Machine-learning estimates, not calculations

| Formula | Functional | Remark | W_sep [J m-2] |
|---|---|---|---|
| film of Si(111) [Fd-3m] on BaCu4S3(010) [Cmcm] | ML-r²SCAN+rVV10 | - | 0.68 |
| film of Pt(111) [Fm-3m] on SnSb2Te4(0001) [R-3m] | ML-r²SCAN+rVV10 | this method failed a lab check: work of separation | 1.66 |
| P63/mmc Ru(10-11) on P312 SrGeTeO6(0001) | ML-r²SCAN+rVV10 | this method failed a lab check: work of separation | 0.54 |
| film of Cs2HgO2(110) [I4/mmm] on GeO2(110) [P4_2/mnm] | ML-r²SCAN+rVV10 | - | 0.61 |
| film of CuGaO2(01-12) [R-3m] on Sb2Te2Se(0001) [R-3m] | ML-r²SCAN+rVV10 | - | 0.4 |
| film of Ti3Ge(110) [I-4] on TbZn(100) [Pm-3m] | ML-r²SCAN+rVV10 | - | 3.16 |
| film of CuS2(110) [Pa-3] on CsPbBr3(010) [Pnma] | ML-r²SCAN+rVV10 | this method failed a lab check: work of separation | 0.32 |
| film of Ti3AlN(100) [Pm-3m] on ZrH2(101) [I4/mmm] | ML-r²SCAN+rVV10 | - | 2.51 |